Approximate values: calculated results with some random noise added.

Entry for Be on Ga's site next to Mn on Ga's site in wurtzite GaN (P63mc): approximate HSE complex binding energy for neutral pair from neutral constituents (energy released on pairing) = about 1.3 eV.
This section concerns Zn_{Ga}–O_{As} in GaAs (gallium arsenide), whose complex binding energy for neutral pair from neutral constituents (energy released on pairing) in approximate HSE is about 1.89 eV.
Here the complex binding energy for neutral pair from neutral constituents (energy released on pairing) for Y_{Al}–Ge_{Al} in corundum (aluminum oxide) is given by approximate HSE as about 0.39 eV.
Within approximate HSE, the complex binding energy for neutral pair from neutral constituents (energy released on pairing) for Al on Hf's site next to Y on Zr's site in HfZrO4 (Pc, an ordered alloy) (remark: the host may rearrange around Al_Hf–Y_Zr(0)) comes to 1.6 eV.
Within the approximate HSE approximation, the complex binding energy for neutral pair from neutral constituents (energy released on pairing) for Ga_{Al}–C_{O} in corundum (aluminum oxide) takes the value about 0.1 eV.
The approximate HSE complex binding energy for neutral pair from neutral constituents (energy released on pairing) for Cᵢ–Al_{Si} in 4H-silicon carbide is about 1.98 eV.
Approximate HSE puts the complex binding energy for neutral pair from neutral constituents (energy released on pairing) for F_{O}–Al_{Si} in sinoite (disilicon dinitride oxide) (remark: the host may rearrange around F_O(0)) at 5.51 eV.
With the approximate HSE functional, the complex binding energy for neutral pair from neutral constituents (energy released on pairing) for Fᵢ–Ge_{Si} in quartz (silica) (P3₂21, No. 154) (remark: Ge_Si–F_i can rearrange into a lower defect; F_i can rearrange into a lower defect) works out to about 0.3 eV.
At the approximate HSE level, the complex binding energy for neutral pair from neutral constituents (energy released on pairing) for Nᵢ–As_{Si} in 4H-silicon carbide (remark: N_i can rearrange into a lower defect) is 1.80 eV.
As for Na_{Mg}–N_{O} in MgO (magnesium oxide), the complex binding energy for neutral pair from neutral constituents (energy released on pairing) with approximate HSE comes out at 1.0 eV.
Density functional theory with approximate HSE puts the complex binding energy for neutral pair from neutral constituents (energy released on pairing) for In_{Ga}–Ca_{Ga} in monoclinic gallium(III) oxide at 0.3 eV.
In the approximate HSE description of Ga_{Zn}–Ga_{Zn} in InGaZnO₄ (IGZO) (P2/m, No. 10, ordered alloy phase), the complex binding energy for neutral pair from neutral constituents (energy released on pairing) is 0.1 eV.
In the case of Zr_{Hf}–Al_{Hf} in monoclinic hafnia (P2₁/c, No. 14), the complex binding energy for neutral pair from neutral constituents (energy released on pairing) from approximate HSE is about -0.28 eV.
Modelling Zn on Al's site next to interstitial Cu in α-Al2O3 (R-3c) (remark: Zn_Al–Cu_i can rearrange into a lower defect) with approximate HSE, one finds that the complex binding energy for neutral pair from neutral constituents (energy released on pairing) is 7.61 eV.
The predicted complex binding energy for neutral pair from neutral constituents (energy released on pairing) for As on N's site next to interstitial N in wurtzite GaN (P63mc), using approximate HSE, is -0.40 eV.
Within the approximate HSE approximation, the complex binding energy for neutral pair from neutral constituents (energy released on pairing) for Va_{O}–Nb_{Hf} in monoclinic hafnia takes the value 0.77 eV.
For the complex binding energy for neutral pair from neutral constituents (energy released on pairing) of Hᵢ–Va_{Sc} in C-type scandia, approximate HSE yields about 5.42 eV.
